To the reader: each result here is what a machine-learned model estimates the named functional would give, not a calculation or measurement. Some random noise has been added.

Using ML-r2SCAN, we find that the segregation energy (minimum dopant energy over interface sites minus its energy within the semiconductor) for an interstitial Li atom at the interface of amorphous Dy0.9Si0.1O1.55 on SiGe(001) (remark: an idealized interface; a learned potential made the glass) is -2.5 eV.
For the 1NN complex of one Li atom in an interstitial position with a single O vacancy in orthorhombic Si2N2O, ML-HSE06 gives the defect-pair binding energy (all species neutral, positive for attraction) as 2.15 eV.
[ML-r2SCAN] The work of adhesion (energy per area to part the interface into relaxed surfaces, leaving the impurity where the energy is lower) for B-ended aluminium diboride-type TaB2(0001) covered first with Cl at 0.38 monolayer coverage and then with Be(0001) (remark: not checked against measurements) is about 0.23 J/m².
Using ML-r2SCAN, we find that the best-site segregation energy for the La (fcc)/Si(001) heterointerface hosting interstitial Mn (remark: an idealized interface) is -2.03 eV.
Modelling Te on a host lattice site at the interface of ScNi2Ga (relaxed from COD 1523490) on Si(001) (remark: an idealized interface) with ML-r2SCAN, one finds that the segregation energy (dopant energy at the best interface site minus that inside the semiconductor) is about -1.39 eV.
Estimated dopant segregation energy (best interface site relative to the semiconductor interior, negative if the interface is preferred) for one Pt atom in an interstitial position sitting between the PtGe2 (CaCl2 type) film and the Ge(111) surface (remark: an idealized interface) (ML-r2SCAN): -1.61 eV.
The predicted defect-pair binding energy for an extra Mn atom between lattice sites with Ag substituting for Hf as its nearest neighbour in hafnon, HfSiO4 (remark: all defects neutral), using ML-HSE06, is 7.0 eV.
For the neutral-pair binding energy of substitutional W and interstitial vanadium in adjacent positions in the germanium lattice, ML-HSE06 yields 2.55 eV.
Q: What is the ML-r2SCAN dopant segregation energy (best interface site relative to the semiconductor interior, negative if the interface is preferred) for Cl at an interstitial site sitting between the Ti5Ge3 film and the Ge(001) surface (remark: an idealized interface)? A: -2.3 eV.
The ML-HSE06 binding energy (energy released when two neutral defects form a neutral pair) for W occupying one Sr site and Ta on the Ti sublattice in adjacent positions in the SrTiO3 lattice is about 0.4 eV.
Evaluating the interstitial-to-cluster binding energy for the Mo_i defect held at a single BiV defect in Si (remark: all defects neutral) with ML-HSE06 gives 2.9 eV.
What does ML-r2SCAN+rVV10 give for the work of separation of Sn(100) bonded to VN(001) (rock salt structure) with 9.3 atoms/nm² of B in between (remark: this method has passed no lab check, and failed one on pairs that react)? about 1.6 J/m².
